Estimated by a model fitted to DFT

compound & method & remark & work of separation [J/m²] \\
\hline
ScPd3(111) (Pm-3m) on ThRh3(100) (Pm-3m) & estimated r2SCAN+rVV10 & - & 3.54 \\
P63/mmc WSe2(0001) on I41/amd LuPO4(100) & estimated r2SCAN+rVV10 & - & 0.33 \\
Pm-3m YAg(100) on P42/mnm CoF2(100) & estimated r2SCAN+rVV10 & this method failed a lab check: work of separation & 3.18 \\
Pd2B(110) (Pnnm) on Ge2As2Te5(0001) (P-3m1) & estimated r2SCAN+rVV10 & this method failed a lab check: work of separation & 1.2 \\